Estimates for ideal, clean interfaces

At the surrogate r²SCAN+rVV10 level, Im-3m Ta(111) on Pa-3 CuS2(100) shows an ideal work of separation (W$_{sep}$) of 5.32 J/m².
At the surrogate r²SCAN+rVV10 level, PdSb$_2$(100)/LaMg(100) shows an ideal work of separation (W$_{sep}$) of 2.23 J/m².
At the surrogate r²SCAN+rVV10 level, NbSi$_2$(10$\bar{1}$1)/SrZn$_2$P$_2$(0001) (remark: this method failed a lab check: work of separation) shows an ideal work of separation (W$_{sep}$) of 1.52 J/m².
At the surrogate r²SCAN+rVV10 level, ZrTe$_3$(001)/Pb$_2$ZrTiO$_6$(100) [perovskite (110)] (remark: this method failed a lab check: work of separation) shows an ideal work of separation (W$_{sep}$) of 0.44 J/m².
According to surrogate r²SCAN+rVV10, SnSe(100) [Pnma]/CsBr(110) has an ideal work of separation (W$_{sep}$) of 0.31 J/m².
According to surrogate r²SCAN+rVV10, a Zr(0001) coating on B-ended VB$_2$(0001) (aluminium diboride structure) (remark: this method has passed no lab check, and failed one on pairs that react) has a separation work of 5.92 J/m².
According to surrogate r²SCAN+rVV10, BaAg$_2$(011)/Ca$_4$As$_2$O(001) (remark: this method failed a lab check: work of separation) has an ideal work of separation (W$_{sep}$) of 0.78 J/m².
According to surrogate r²SCAN+rVV10, Sb$_2$Te$_3$(0001)/ZnSb(001) has an ideal work of separation (W$_{sep}$) of 0.23 J/m².
At the surrogate r²SCAN+rVV10 level, Cu(110)/Th$_2$N$_2$Te(103) (remark: this method failed a lab check: work of separation) shows an ideal work of separation (W$_{sep}$) of 1.56 J/m².
At the surrogate r²SCAN+rVV10 level, hexagonal Co(0001)/Zr$_3$Te(110) shows an ideal work of separation (W$_{sep}$) of 4.16 J/m².
At the surrogate r²SCAN+rVV10 level, YPd$_3$(100)/SrSnO$_3$(010) (remark: this method failed a lab check: work of separation) shows an ideal work of separation (W$_{sep}$) of 3.65 J/m².
At the surrogate r²SCAN+rVV10 level, HgIn(01$\bar{1}$2)/TaIr$_3$(111) shows an ideal work of separation (W$_{sep}$) of 2.79 J/m².
At the surrogate r²SCAN+rVV10 level, Imm2 Cu2SnTe3(121) on P-31m SrSb2O6(10-11) (remark: this method failed a lab check: work of separation) shows an ideal work of separation (W$_{sep}$) of 0.61 J/m².
At the surrogate r²SCAN+rVV10 level, a Ta(110) coating on B-ended AlB$_2$(0001) (aluminium diboride structure) (remark: this method has passed no lab check, and failed one on pairs that react) shows a separation work of 5.58 J/m².
At the surrogate r²SCAN+rVV10 level, P21212 Pd7Se4(110) on Fm-3m Co2MnSi(111) shows an ideal work of separation (W$_{sep}$) of 3.3 J/m².
According to surrogate r²SCAN+rVV10, Cu(110)/Pt(100) has an ideal work of separation (W$_{sep}$) of 3.88 J/m².
According to surrogate r²SCAN+rVV10, Ta(100)/Pd$_4$S(001) has an ideal work of separation (W$_{sep}$) of 5.51 J/m².
According to surrogate r²SCAN+rVV10, Pnnm NiSb2(110) on Fd-3m Ge(100) (remark: this method failed a lab check: work of separation) has an ideal work of separation (W$_{sep}$) of 2.52 J/m².
According to surrogate r²SCAN+rVV10, P-3m1 Hf2N2S(0001) on Fm-3m Rb2O(111) has an ideal work of separation (W$_{sep}$) of 0.43 J/m².
According to surrogate r²SCAN+rVV10, hexagonal GaN(11$\bar{2}$0)/hexagonal MoS$_2$(0001) has an ideal work of separation (W$_{sep}$) of 0.33 J/m².
At the surrogate r²SCAN+rVV10 level, MgAu(100)/Sc$_2$Si$_2$O$_7$(110) (remark: this method failed a lab check: work of separation) shows an ideal work of separation (W$_{sep}$) of 1.22 J/m².
According to surrogate r²SCAN+rVV10, Ag$_3$Sn(001)/WSi$_2$(001) has an ideal work of separation (W$_{sep}$) of 1.83 J/m².
At the surrogate r²SCAN+rVV10 level, a La(111) coating on NbN(001) (rock salt structure) (remark: this method has passed no lab check, and failed one on pairs that react) shows a separation work of 2.32 J/m².
According to surrogate r²SCAN+rVV10, Fm-3m DyH2(110) on P63mc MoN(11-20) has an ideal work of separation (W$_{sep}$) of 2.88 J/m².
At the surrogate r²SCAN+rVV10 level, P4/mcc NbTe4(100) on I41/amd Mo2N(001) shows an ideal work of separation (W$_{sep}$) of 1.63 J/m².
According to surrogate r²SCAN+rVV10, a Cr(110) coating on Ni$_2$Si(101) (Co2Si structure) (remark: this method has passed no lab check, and failed one on pairs that react) has a separation work of 4.33 J/m².
At the surrogate r²SCAN+rVV10 level, WC(11$\bar{2}$0)/RbTbS$_2$(10$\bar{1}$4) (remark: this method failed a lab check: work of separation) shows an ideal work of separation (W$_{sep}$) of 1.48 J/m².
According to surrogate r²SCAN+rVV10, Ir$_3$Si(101)/ZrH$_2$(112) has an ideal work of separation (W$_{sep}$) of 3.35 J/m².
At the surrogate r²SCAN+rVV10 level, Nb$_2$AlC(0001)/Hf$_5$Ge$_3$(10$\bar{1}$0) shows an ideal work of separation (W$_{sep}$) of 4.4 J/m².
According to surrogate r²SCAN+rVV10, La$_{10}$Si$_8$O$_3$(10$\bar{1}$0)/PrHg(111) has an ideal work of separation (W$_{sep}$) of 1.74 J/m².
At the surrogate r²SCAN+rVV10 level, YNi$_2$(111)/B(10$\bar{1}$1) (remark: this method failed a lab check: work of separation) shows an ideal work of separation (W$_{sep}$) of 4.56 J/m².
According to surrogate r²SCAN+rVV10, TiGe$_2$(111)/MoB(001) has an ideal work of separation (W$_{sep}$) of 2.69 J/m².